Surrogate-model predictions

surrogate r2SCAN+rVV10 run on Pt(001)/X2 oxyorthosilicate-type Y2SiO5(001) interface (remark: this method failed a lab check: a work of adhesion's change between two substrates) finished: work of separation = 1.16 J/m²